{"formula": "InAlSb2", "sg": "P-4m2, no. 115", "case": "Sn on the Sb site (SnSb), in the growth environment that most promotes this defect", "xc": "ML-r2SCAN with HSE06 band edges", "remark": "further charges may be stable", "formation energy with Fermi level in mid gap [eV]": 0.37}
{"formula": "BeHg3Te4", "sg": "P-43m, no. 215", "case": "Be antisite on the Hg site (BeHg), in the growth environment that most promotes this defect", "xc": "ML-r2SCAN+rVV10 with HSE06 band edges", "remark": "further charges may be stable", "formation energy with Fermi level in mid gap [eV]": 0.13}
{"formula": "LaScS3", "sg": "Pnma, no. 62", "case": "Si on the Sc site (SiSc)", "xc": "an ML model of the study of a defect (r2SCAN, against HSE06's band edges)", "remark": "further charges may be stable", "defect's formation energy in mid-gap, under the growth that favours it [eV]": 0.54}
{"formula": "In3AlO6", "sg": "R-3, no. 148", "case": "Co on the In site (CoIn), in the growth environment that most promotes this defect", "xc": "ML-r2SCAN with HSE06 band edges", "remark": "further charges may be stable", "formation energy with Fermi level in mid gap [eV]": 1.06}
{"formula": "YIn7Se20", "sg": "Cm", "case": "Y vacancy, in the growth that favours it most", "xc": "ML-r2SCAN+rVV10 with HSE06 band edges", "remark": "further charges may be stable", "formation energy with Fermi level in mid gap [eV]": 0.96}
{"formula": "Y2SiO5 (yttrium orthosilicate)", "sg": "P21/c, no. 14", "case": "P on the Si site (PSi), in the growth environment that most promotes this defect", "xc": "ML-r2SCAN with HSE06 band edges", "remark": "further charges may be stable", "formation energy with Fermi level in mid gap [eV]": -0.29}
{"formula": "Hf3GeO8", "sg": "P-43m, no. 215", "case": "Cl on the O site (ClO), in the growth environment that most promotes this defect", "xc": "ML-r2SCAN with HSE06 band edges", "remark": "further charges may be stable", "formation energy with Fermi level in mid gap [eV]": 2.58}
{"formula": "HgAu2SnS4", "sg": "C2/m", "case": "S vacancy, in the growth that favours it most", "xc": "ML-r2SCAN+rVV10 with HSE06 band edges", "remark": "further charges may be stable", "formation energy with Fermi level in mid gap [eV]": 1.22}
{"formula": "Ca2VN3", "sg": "Cmce, no. 64", "case": "C on the Ca site (C_Ca), in the growth environment that most promotes this defect", "xc": "ML-r2SCAN with HSE06 band edges", "remark": "further charges may be stable", "formation energy with Fermi level in mid gap [eV]": 3.10}
{"formula": "BaAgAuS2", "sg": "Cmme, no. 67", "case": "Ba monovacancy (VBa), in the growth environment that most promotes this defect", "xc": "ML-r2SCAN with HSE06 band edges", "remark": "further charges may be stable", "formation energy with Fermi level in mid gap [eV]": -0.10}
{"formula": "PbSnP4N8", "sg": "R3m, no. 160", "case": "Si on the P site (SiP)", "xc": "an ML model of the study of a defect (r2SCAN+rVV10, against HSE06's band edges, with one trapped carrier's self-interaction removed)", "remark": "further charges may be stable", "defect's formation energy in mid-gap, under the growth that favours it [eV]": 0.83}
{"formula": "BiAlO3", "sg": "R3c, no. 161", "case": "Li interstitial defect (Li_i)", "xc": "an ML model of the study of a defect (r2SCAN, against HSE06's band edges)", "remark": "further charges may be stable", "defect's formation energy in mid-gap, under the growth that favours it [eV]": 2.05}
{"formula": "Ba2SrAs2", "sg": "P-3m1, no. 164", "case": "K on the Ba site (KBa), in the growth environment that most promotes this defect", "xc": "ML-r2SCAN+rVV10 with HSE06 band edges", "remark": "further charges may be stable", "formation energy with Fermi level in mid gap [eV]": 0.33}
{"formula": "K4HgBi2", "sg": "R-3m, no. 166", "case": "Hg monovacancy (VHg), in the growth environment that most promotes this defect", "xc": "ML-r2SCAN+rVV10 with HSE06 band edges", "remark": "further charges may be stable", "formation energy with Fermi level in mid gap [eV]": 0.78}
{"formula": "MgAl26As26Te", "sg": "F-43m, no. 216", "case": "As monovacancy (VAs), in the growth environment that most promotes this defect", "xc": "ML-r2SCAN with HSE06 band edges", "remark": "further charges may be stable", "formation energy with Fermi level in mid gap [eV]": 2.78}
{"formula": "InSeCl (indium selenide chloride)", "sg": "P21/c, no. 14", "case": "Fe on the In site (FeIn)", "xc": "an ML model of the study of a defect (r2SCAN+rVV10, against HSE06's band edges)", "remark": "further charges may be stable", "defect's formation energy in mid-gap, under the growth that favours it [eV]": 0.67}
{"formula": "RbKC2", "sg": "Pnma, no. 62", "case": "K self-interstitial (K_i), in the growth environment that most promotes this defect", "xc": "ML-r2SCAN with HSE06 band edges", "remark": "further charges may be stable", "formation energy with Fermi level in mid gap [eV]": 0.45}
{"formula": "Al3BN4", "sg": "Pmn21, no. 31", "case": "Ru on the N site (RuN), in the growth environment that most promotes this defect", "xc": "ML-r2SCAN with HSE06 band edges", "remark": "further charges may be stable", "formation energy with Fermi level in mid gap [eV]": 5.57}
{"formula": "Na2MgTe2", "sg": "Ibam, no. 72", "case": "Au interstitial defect (Au_i)", "xc": "an ML model of the study of a defect (r2SCAN+rVV10, against HSE06's band edges)", "remark": "further charges may be stable", "defect's formation energy in mid-gap, under the growth that favours it [eV]": 1.27}
{"formula": "Cu2ZnGeS4 (copper zinc germanium sulfide)", "sg": "I-4, no. 82", "case": "Zn monovacancy (VZn), in the growth environment that most promotes this defect", "xc": "ML-r2SCAN+rVV10 with HSE06 band edges", "remark": "further charges may be stable", "formation energy with Fermi level in mid gap [eV]": 0.65}
{"formula": "HoZnCuAg2GeSe6", "sg": "I-4", "case": "Ag vacancy, in the growth that favours it most", "xc": "ML-r2SCAN+rVV10 with HSE06 band edges", "remark": "further charges may be stable", "formation energy with Fermi level in mid gap [eV]": 0.12}
{"formula": "BaSn3O4", "sg": "P-62c, no. 190", "case": "Ga interstitial defect (Ga_i)", "xc": "an ML model of the study of a defect (r2SCAN, against HSE06's band edges)", "remark": "further charges may be stable", "defect's formation energy in mid-gap, under the growth that favours it [eV]": 2.92}
{"formula": "PbPr2Si2S8", "sg": "Cc, no. 9", "case": "Si antisite on the S site (SiS), in the growth environment that most promotes this defect", "xc": "ML-r2SCAN with HSE06 band edges", "remark": "further charges may be stable", "formation energy with Fermi level in mid gap [eV]": 2.77}
{"formula": "KPO3", "sg": "P21/c", "case": "Ba on K's site, in the growth that favours it most", "xc": "ML-r2SCAN with HSE06 band edges", "remark": "further charges may be stable", "formation energy with Fermi level in mid gap [eV]": 0.05}